Surrogate-model predictions (not simulated directly):

With ML-r2SCAN+rVV10 with HSE06 band edges, we obtain for gallium replacing silicon in silicon(IV) sulfide (space group I41/acd) (remark: further charges may be stable) a (0/-) acceptor level above the valence band of 1.10 eV.
With ML-r2SCAN+rVV10, we obtain for Li2O2·8H2O (space group C2/c) a bulk modulus B of 30.7 GPa.
With ML-r2SCAN+rVV10 with HSE06 band edges, we obtain for a Pt2Si(100) [I4/mmm] contact on ZrO2(111) [Fm-3m] (remark: this method failed a lab check) an electron barrier height of 1.50 eV.
Calculations on Si28C3Sb (space group P6/mmm) with ML-B3LYP yield an E_f of 0.11 eV per atom.
With ML-hybrid DFT (HSE06), we obtain for HfTh3C4 (space group R-3m) an estimated bandgap of 0.00 eV.
Calculations on magnesium replacing scandium in Sc2Ca2O5 (space group Ima2) with ML-hybrid DFT (HSE06) (remark: further charges may be stable) yield a (0/-) acceptor level above the valence band of 0.54 eV.
Calculations on Mn as a dilute alloying solute in palladium (space group Fm-3m) with ML-DFT (r2SCAN) yield an impurity solution energy relative to its pure element of -1.64 eV.
With ML-r2SCAN+rVV10, we obtain for a bilayer of Zr5P2Te4 (remark: this method failed a lab check) an ideal work of separation of 0.381 J/m².
Calculations on a (130) slab of HgCeCsTe3 (space group Cmcm) with ML-r2SCAN+rVV10 yield an ionization potential (IP) of 3.96 eV.
With ML-r2SCAN+rVV10, we obtain for a (103) slab of In2ThN (space group P4/nmm) a workfunction of 3.51 eV.
With ML-RPBE, we obtain for a (331) slab of Au2Ta (space group Fm-3m) a RPBE adsorption energy of Cl of -1.59 eV.
With ML-r2SCAN+rVV10, we obtain for a-(Lu2O3)0.257(SrO)0.403(P2O5)0.132(TiO2)0.208 (remark: a learned potential made the glass) a Young modulus of 75 GPa.
Calculations on a (0001) slab of Hf3Li5S8 (space group R-3m) with ML-r2SCAN+rVV10 yield a surface energy γ of 0.56 J/m².
Calculations on ZnSe/InGaP (43.75% In), strained to Si0.75Ge0.25 (001) with ML-HSE06 with spin–orbit coupling (remark: this method failed a lab check) yield a conduction band offset (In0.4375Ga0.5625P relative to ZnSe) of 0.07 eV.
With ML-DFT (r2SCAN), we obtain for La3InSi4Ag2Ge (space group Cm) a ħω_p (r²SCAN) of 2.43 eV.
With ML-DFT (r2SCAN), we obtain for LaAlAgGe3Pt4 (space group P4/nmm) an intraband plasma frequency of 4.75 eV.